# ML estimates for materials that may not exist (not calculations)

We ran ML-r²SCAN+rVV10 with HSE06 band edges on ML α-In$_2$Se$_3$ (tetrahedral In down) on a TaN(100) electrode (remark: this method failed a lab check) and found that its electron barrier is 0.15 eV.
We ran ML-HSEsol on CsLi$_3$S$_4$Ti (R3m, rhombohedral) and found that its predicted band gap is 3.64 eV.
When amorphous As$_{0.27}$Te$_{0.03}$Se$_{0.7}$ is calculated with ML-r²SCAN with HSE06's shift (remark: a learned potential made the glass; this method failed a lab check), the predicted Tauc gap is 1.44 eV.
When a (210)-oriented surface of ordered CaSiSb$_{1.5}$P$_{0.5}$ (C2, monoclinic) is calculated with ML-r2SCAN meta-GGA, the surface energy is 0.50 J/m².
When ordered SnSe$_{0.2}$S$_{0.8}$ (C2/m, monoclinic) is calculated with ML-HSEsol, the predicted band gap is 0.00 eV.
When Na3SnSi3O9F (C2/m) is calculated with ML-r2SCAN meta-GGA, the shear modulus is 40.4 GPa.
When the (101) surface of Pr2PdTiO7 (Imma) is calculated with ML-r2SCAN meta-GGA (remark: 4f levels left out), the ionization energy is 5.49 eV.
We ran ML-r2SCAN meta-GGA on the Si–Mn antisite pair in Mn$_5$Si$_3$ (I4/mcm, tetragonal) (charge: 0) and found that its energy to exchange two nearby atoms is 1.92 eV.
When N on O's site in CaAl2O4 (P21/c) (in the growth that favours it most) is calculated with ML-r²SCAN with HSE06 band edges (remark: further charges may be stable), the formation energy with Fermi level in mid gap is 2.34 eV.
We ran ML-r²SCAN+rVV10 on amorphous Ge$_{0.25}$Si$_{0.23}$Te$_{0.32}$S$_{0.2}$ (remark: a learned potential made the glass) and found that its density is 4.02 g/cm³.
When Li2Nb2O3F6 (P3121) is calculated with ML-r2SCAN meta-GGA, the predicted band gap is 3.98 eV.
When Mo$_{15}$N$_{48}$OsSc$_{16}$ (P1, triclinic) is calculated with ML-r2SCAN meta-GGA, the bulk modulus is 181 GPa.